Neural-network predictions (not first-principles results):

Crystal & Space group & Case & Theory & Formation energy [eV] \\
\hline
AlSbSiO$_6$ & P4$_2$nm & neutral O monovacancy, O-rich & ML-r²SCAN & 4.10 \\
Y$_3$Ni & Pnma & neutral Y monovacancy, Y-rich & ML-r²SCAN & 2.16 \\
NaC$_2$N$_3$ & Cmc2$_1$ & neutral N monovacancy, N-rich & ML-r²SCAN & 2.37 \\
Sr$_3$Sc$_4$O$_9$ & R$\bar{3}$m & neutral Sc monovacancy, Sc-rich & ML-r²SCAN & 12.80 \\